Neural-network predictions for possibly hypothetical materials.

Calculations on Sr6ReC2N7 [No. 18] with ML-DFT-r2SCAN yield a formation energy of -0.9 eV atom⁻¹.

With ML-DFT-r2SCAN, we obtain for GaZnLi10As8 [No. 47] a shear elastic modulus of 29 GPa.

With ML-DFT-r2SCAN, we obtain for Li4Ti3AlCo3Ge8 [F-43m] a predicted electronic band gap of 0.0 eV.

With ML-DFT-HSE06, we obtain for CdRb2O2 [No. 139] a predicted electronic band gap of 3.0 eV.

With ML-r2SCAN+rVV10 with HSE06 band edges, we obtain for GaSb(110) grown on CdTe(110) a valence-band offset (GaSb minus CdTe) of 0.9 eV.

Calculations on Rh5Mn [No. 10] with ML-DFT-r2SCAN yield a formation energy of -0.1 eV atom⁻¹.

Calculations on K2CrO7Se [No. 14] with ML-DFT-r2SCAN yield an electron effective mass of 23 mₑ.

With ML-r2SCAN+rVV10 with HSE06 band edges, we obtain for Ga2AsP(100) [zincblende (110)] grown on NdScO3(100) (remark: 4f levels left out) a valence-band offset (Ga2AsP minus NdScO3) of 3.1 eV.

Calculations on Al0.9375In0.0625As/AlAs on a (001) In0.375Ga0.625As substrate with ML-HSE06+SOC (remark: this method failed a lab check) yield a valence-band offset (In0.0625Al0.9375As minus AlAs) of 0.0 eV.

With ML-DFT-r2SCAN, we obtain for the (010) surface plane of MnBaSi [No. 63] a WF of 2.0 eV.

With ML-DFT-r2SCAN, we obtain for Au16Pt15Pd2Ti7 [No. 156] a predicted electronic band gap of 0.0 eV.

Calculations on ordered Sr1.75Ca0.25Nb4Cu3Pd [No. 156] with ML-DFT-r2SCAN yield an ωp of 2.3 eV.

Calculations on Sn3NbRh [No. 156] with ML-DFT-r2SCAN yield a predicted electronic band gap of 0.0 eV.

With ML-DFT-r2SCAN, we obtain for the (100) surface plane of Na3HTe [No. 62] (from the bulk band edges) an IP of 3.7 eV.

With ML-DFT-r2SCAN, we obtain for Pt2Sc2As3Ge [No. 139] an ωp of 4.4 eV.

With ML-r2SCAN+rVV10 and PBEsol, we obtain for La6Li2N2Te7 [No. 12] a total (electronic + ionic) dielectric constant of 21.